Compound	Symmetry	Case	Theory	Remark	Result
Ag6SiO4(SeO4)	I41/amd	Ag and Si on each other's sites, charge: 0	ML-DFT (r2SCAN)	-	energy to exchange two nearby atoms 5.61 eV
glassy Al0.52Si0.3Mg0.11Ti0.07O1.63	-	-	ML-DFT (r2SCAN)	a learned potential made the glass	formation energy -3.04 eV/atom
BaSrC2O6	C2/c	-	ML-hybrid DFT (HSE06)	-	energy of formation -2.31 eV/atom
rock-salt LiF(100)/tetragonal SnO2(110) heterojunction	-	-	ML-r2SCAN+rVV10 with HSE06 band edges	-	valence offset (film less substrate) -2.11 eV